orthorhombic RbGe$_{3}$F$_{3}$ in Pnma, Se replacing F (Se$_\text{F}$), in the growth that favours it most / ML-r2SCAN+rVV10 with HSE06 band edges (remark: further charges may be stable) / formation energy ΔE$_{f}$ with the Fermi level at the center of the bandgap: 1.00 eV
monoclinic InTaO$_{4}$ in P2/c, Nb replacing Ta (Nb$_\text{Ta}$), in the growth that favours it most / ML-r2SCAN with HSE06 band edges (remark: further charges may be stable) / formation energy ΔE$_{f}$ with the Fermi level at the center of the bandgap: 0.32 eV
GaN in P63mc, Si on Ga's site, in the growth that favours it most / ML-r2SCAN with HSE06 band edges (remark: further charges may be stable) / formation energy ΔE$_{f}$ with the Fermi level at the center of the bandgap: -0.60 eV
tetragonal Li$_{3}$AuO$_{2}$ in P4$_{2}$/mnm, vacant O site (Va$_\text{O}$), in the growth that favours it most / ML-r2SCAN with HSE06 band edges (remark: further charges may be stable) / formation energy ΔE$_{f}$ with the Fermi level at the center of the bandgap: 2.28 eV